a-(HfO$_2$)$_{0.693}$(Y$_2$O$_3$)$_{0.222}$(Al$_2$O$_3$)$_{0.085}$
functional: ML-r2SCAN+rVV10
remark: a learned potential made the glass
mass density (ρ): 7.40 g/cm³

a-Si$_{0.87}$Al$_{0.13}$O$_{1.07}$N$_{0.576}$
functional: ML-r2SCAN+rVV10
remark: a learned potential made the glass
mass density (ρ): 2.66 g/cm³